# Estimates from a network trained on simulations

Mg2Er on Si(110), with segregated Ti was studied in ML-r²SCAN with HSE06 band edges (remark: this method failed a lab check; 4f levels left out), where its n-type SBH equals 0.34 eV.
VZn6Fe4Co4Rh (space group Cm) was studied in ML-r2SCAN, where its compression modulus equals 149 GPa.
an ErH2 contact on β-Ga2O3(-201) was studied in ML-r²SCAN with HSE06 band edges (remark: this method failed a lab check; 4f levels left out), where its n-type SBH equals -0.29 eV.
SiO2/HfO2 (amorphous, oxide dipole layer with Yb/Ga = 75/25) was studied in ML-r2SCAN (remark: a learned potential made the glass; this method failed a lab check; the HfO2 is largely crystalline), where its V_th shift equals -0.182 V.
BaLu2O4 (space group Pnma) was studied in ML-r²SCAN+U (remark: without LO-TO splitting), where its highest optical phonon frequency at Γ equals 587 cm^-1.
Within ML-r²SCAN+rVV10 with HSE06 band edges, Pt(111)/Y2SiO5(−111) (X2 oxyorthosilicate type) is found to have an n-type SBH of 3.90 eV.
Within ML-r²SCAN+rVV10 with HSE06 band edges, Pm-3m ScF3(110) on P-4m2 Ga2AsP(100) [zincblende (110)], fit 2 is found to have a valence band offset (ScF3 relative to Ga2AsP) of -6.08 eV.
Sc6Co5Ni3Rh(110) (space group Immm) was studied in ML-r2SCAN, where its specific surface energy equals 1.93 J m-2.
MgPb2O3(010) (space group Pnma) was studied in ML-r²SCAN+rVV10, where its VBM depth below vacuum equals 4.67 eV.
Within ML-r²SCAN+rVV10, Zn(0001) on GaPO4(01−12) (berlinite structure) (remark: this method failed a lab check) is found to have a W_sep of 0.47 J m-2.
Within ML-r2SCAN, the neutral V_{O} defect in Mg2AsPO7 (space group Cm) (O-rich) is found to have an E_form of 2.64 eV.
La3Ti2Zn3 (space group Immm) was studied in ML-r2SCAN, where its predicted bandgap equals 0.00 eV.